Output of a DFT surrogate for known or invented materials:

Q: What does ML-HSE06 give for AsBeCu2I4(001) in I-42m (from the bulk band edges)?
A: The ionization potential is 5.57 eV.

Task: estimate the ML-HSE06 result for AgSe3SrY(011) in Cmcm (from the bulk band edges).
Answer: ionization potential 5.91 eV

Q: What does ML-r2SCAN give for the (201) surface of GaSe2 in C2/m (from the bulk band edges)?
A: The ionization potential is 5.53 eV.

Task: estimate the ML-HSE06 result for AsS2(31-2) in C2/m (from the bulk band edges).
Answer: ionization potential 5.64 eV

Task: estimate the ML-r2SCAN+rVV10 result for C3H7NO5(001) in P21/c (from the bulk band edges).
Answer: ionization potential 6.76 eV

Task: estimate the ML-r2SCAN result for orthorhombic Gd2O7Si2(100) in Pnma (from the bulk band edges).
Answer: ionization potential 7.67 eV

Task: estimate the ML-r2SCAN+U+rVV10 result for I2Mg(10-11) in R-3m (from the bulk band edges).
Answer: ionization potential 6.94 eV

Task: estimate the ML-HSE06 result for CuLaS3Sr(100) in P42/nmc (from the bulk band edges).
Answer: ionization potential 5.20 eV

Q: What does ML-HSE06 give for ordered Ga0.5Al0.5As(001) in P-4m2 (from the bulk band edges)?
A: The ionization potential is 5.30 eV.

Task: estimate the ML-HSE06 result for the (011) surface of C7H6IrMo2N4O7 in P-1 (from the bulk band edges).
Answer: ionization potential 6.94 eV

Task: estimate the ML-r2SCAN+U result for the (112) surface of Na2W2O7 in P-1 (from the bulk band edges).
Answer: ionization potential 7.74 eV

Q: What does ML-HSE06 give for the (001) surface of Cs2RbOsO4 in P21/c (from the bulk band edges)?
A: The ionization potential is 2.56 eV.

Q: What does ML-r2SCAN+rVV10 give for Rb2S3Th(100) in C2/m (from the bulk band edges)?
A: The ionization potential is 4.04 eV.

Task: estimate the ML-r2SCAN+rVV10 result for the (010) surface of Ga2AgS2O9F9 in P-1 (from the bulk band edges).
Answer: ionization potential 8.63 eV

Q: What does ML-r2SCAN give for the (311) surface of HfTcFeSb in F-43m (from the bulk band edges)?
A: The ionization potential is 3.62 eV.

Task: estimate the ML-r2SCAN result for the (11-1) surface of ZrO2 in P21/c (from the bulk band edges).
Answer: ionization potential 7.11 eV

Q: What does ML-r2SCAN give for C9H14Br2N4(111) in P21/m (from the bulk band edges)?
A: The ionization potential is 6.04 eV.

Task: estimate the ML-r2SCAN result for In3NaS5(100) in Pbam (from the bulk band edges).
Answer: ionization potential 6.35 eV

Q: What does ML-HSE06 give for MnNiO6Si2(010) in P21/c (from the bulk band edges)?
A: The ionization potential is 7.04 eV.

Q: What does ML-r2SCAN give for Ce3MgMn3S10Si(01-15) in R-3m (from the bulk band edges)?
A: The ionization potential is 4.67 eV.

Q: What does ML-r2SCAN+rVV10 give for the (11-20) surface of K5TlBi4Se2S8 in R-3m (from the bulk band edges)?
A: The ionization potential is 4.67 eV.

Q: What does ML-r2SCAN give for O7V2Zn2(112) in C2/m (from the bulk band edges)?
A: The ionization potential is 7.83 eV.

Q: What does ML-HSE06 give for Mo12O48Sc7W(10-1) in P1 (from the bulk band edges)?
A: The ionization potential is 6.42 eV.

Task: estimate the ML-HSE06 result for FeMnO5Si(011) in Pnnm (from the bulk band edges).
Answer: ionization potential 7.88 eV

Q: What does ML-HSE06 give for N5Sr6Ta(11-20) in P63/mcm (from the bulk band edges)?
A: The ionization potential is 2.33 eV.

Q: What does ML-HSE06 give for the (010) surface of CaMgPd2O6 in C2/c (from the bulk band edges)?
A: The ionization potential is 7.21 eV.

Q: What does ML-HSE06 give for ordered GaAs0.5P0.5(110) in I-42d (from the bulk band edges)?
A: The ionization potential is 5.49 eV.

Q: What does ML-HSE06 give for B6CaGeO18Sr6(02-21) in R-3 (from the bulk band edges)?
A: The ionization potential is 7.12 eV.

Q: What does ML-r2SCAN+rVV10 give for S2Te(001) in C2/m (from the bulk band edges)?
A: The ionization potential is 5.31 eV.

Q: What does ML-HSE06 give for BaLaNbO5(010) in Pna21 (from the bulk band edges)?
A: The ionization potential is 5.95 eV.

Q: What does ML-HSE06 give for the (11-23) surface of Zn2Zr7O16 in R-3 (from the bulk band edges)?
A: The ionization potential is 7.70 eV.

Task: estimate the ML-HSE06 result for the (011) surface of C14H14O2S2 in P-1 (from the bulk band edges).
Answer: ionization potential 5.72 eV